Task: estimate the ML-r²SCAN result for SnMn/Al2O3, interfacial oxygen 4.5 nm⁻² (remark: a learned potential made the glass; this method failed a lab check).
Answer: effective metal work function 5.0 eV

Task: estimate the ML-r²SCAN+rVV10 with HSE06 band edges result for the GaS (0001) (P6_3/mmc)/CdTe (110) (F-43m) heterointerface.
Answer: band offset VBM(film) − VBM(substrate) -0.6 eV

Q: What does ML-r²SCAN give for a (0 0 1)-oriented Ga1 Gd1 O6 Pb1 Ti1 surface in Pc, no. 7?
A: The surface energy per unit area is 1.0 J/m2.

Q: What does ML-r²SCAN with HSE06 band edges give for TiB on AlGaN2(0001) (remark: this method failed a lab check)?
A: The φBn is 1.1 eV.

Task: estimate the ML-r²SCAN+rVV10 result for the Ti (10-11)–antimonene monolayer interface.
Answer: rigid work of separation 3.7 J/m2

Q: What does ML-r²SCAN give for La in the Al matrix (T = 550 K)?
A: The intergranular segregation free energy is -1.8 eV.

Task: estimate the ML-r²SCAN+D3 result for a-Se-Ge-Ga (29 at.% Ge and 6 at.% Ga, balance Se) (remark: a learned potential made the glass).
Answer: formation energy per atom (ΔEf) -0.2 eV/atom

Task: estimate the ML-r²SCAN+rVV10 with HSE06 band edges result for the AuIn2 (111)–MoSi2N4 monolayer interface (remark: this method failed a lab check).
Answer: φBn 0.3 eV

Task: estimate the ML-r²SCAN+rVV10 with HSE06 band edges result for monolayer α-In2Se3 (octahedral In down) on Mo(111) (remark: this method failed a lab check).
Answer: φBn -0.1 eV

Task: estimate the ML-r²SCAN result for Al2 In1 Li1 S4 in I-42m, no. 121.
Answer: optical dielectric constant 5.5

Q: What does ML-r²SCAN give for Ag2 Ce1 K2 S4 in C2/m, no. 12?
A: The me* is 31 m_0.

Task: estimate the ML-HSE06 + spin-orbit coupling result for the interface of ZnCdS (56.25% Zn) with Ge, (001) orientation, at the in-plane lattice constant of Si0.5Ge0.5 (remark: this method failed a lab check).
Answer: band offset CBM(second layer) − CBM(first layer) 0.2 eV

Task: estimate the ML-r²SCAN+rVV10 with HSE06 band edges result for a Pd2Si (0001) (P-62m) contact on CaIr2P2 (0001) (P3_221) (remark: this method failed a lab check).
Answer: φBn 0.5 eV

Q: What does ML-rev-vdW-DF2 give for Bi1 Ni5 Si1 in P4/mmm, no. 123?
A: The predicted energy band gap is 0.0 eV.

Q: What does ML-HSE06 give for C12H15I2O4P in P2_1, no. 4?
A: The predicted energy band gap is 4.5 eV.

Task: estimate the ML-HSE06 result for ScVH3TlP2O10 in C2/c.
Answer: optical dielectric constant 3.1

Q: What does ML-r²SCAN with hybrid band edges give for a film of Al0.9In0.1O1.5 on 4H-SiC (remark: a learned potential made the glass; this method failed a lab check)?
A: The electron injection barrier is 0.0 eV.

Q: What does ML-r²SCAN and HSE06 give for Cl18 H1 Na6 Zr6 in P1, no. 1?
A: The low-frequency dielectric constant is 8.

Task: estimate the ML-HSE06 + spin-orbit coupling result for the interface of GeSn (12.5% Sn) with SiGe (68.75% Ge), (001) orientation, at the in-plane lattice constant of Si (remark: this method failed a lab check).
Answer: band offset CBM(second layer) − CBM(first layer) 0.0 eV

Task: estimate the ML-r²SCAN+rVV10 result for amorphous Sr37Sb40Se23 (remark: a learned potential made the glass).
Answer: formation energy per atom (E_form) -1.0 eV/atom

Task: estimate the ML-r²SCAN+rVV10 with HSE06 band edges result for a NdCd (100) (Pm-3m) contact on KErS2 (10-14) (R-3m) (remark: this method failed a lab check; 4f levels left out).
Answer: φBn 0.3 eV

Q: What does ML-r²SCAN give for Ru2 Sb2 Sr1 Ti1 in I-42d, no. 122 (temperature: 300)?
A: The directionally averaged lattice thermal conductivity κl at room temperature for a monoisotopic composition (Peierls–Boltzmann equation, r2SCAN) is 2.9 W/mK.

Task: estimate the ML-r²SCAN, quasi-harmonic to first order result for MnNi2 in P-3m1.
Answer: average linear CTE at room temperature (r2SCAN) 12 ppm/K

Q: What does ML-r²SCAN+rVV10 with HSE06 band edges give for the Co (0001)–TiS3 monolayer interface (remark: this method failed a lab check)?
A: The φBn is 0.1 eV.

Q: What does ML-r²SCAN+rVV10 give for CdAl4Sb4Te in C2/m?
A: The predicted energy band gap is 1.3 eV.

Task: estimate the ML-r²SCAN result for crystalline ScTaC2 on amorphous ZrO2 (remark: a learned potential made the glass).
Answer: unrelaxed work of adhesion 2.2 J/m2

Q: What does ML-r²SCAN give for the a-SiO2/a-HfO2 interface with Ag–Yb oxide interlayer (cation ratio 75:25) (remark: a learned potential made the glass; this method failed a lab check; the HfO2 is largely crystalline)?
A: The threshold voltage shift is -0.87 V.

Q: What does ML-r²SCAN+rVV10 give for the (010) surface of Mg3Zn6Hg3Te8Se4 in P-1 (from the bulk band edges)?
A: The ionization potential is 5.5 eV.

Q: What does ML-r²SCAN+rVV10 give for Mg-ended KMgF3 (001) (cubic perovskite type) with an Al3Sc (111) overlayer (remark: this method failed a lab check)?
A: The work of separation (WoS) is 0.5 J/m2.

Task: estimate the ML-r²SCAN+rVV10 result for a-Ta-Pb-O (cation ratio Ta:Pb = 89:11) (remark: a learned potential made the glass).
Answer: dens. 7.6 g/cm^3

Task: estimate the ML-r²SCAN+rVV10 with HSE06 band edges result for a TiC (100) (Fm-3m) contact on Nd2O2Se (01-11) (P-3m1) (remark: this method failed a lab check; 4f levels left out).
Answer: φBn 1.7 eV

Task: estimate the ML-r²SCAN result for a neutral missing O atom in Ir1 Lu1 Na5 O14 P2 Te1 in P-3, no. 147 (μ_O at the O-rich limit).
Answer: formation energy 2.9 eV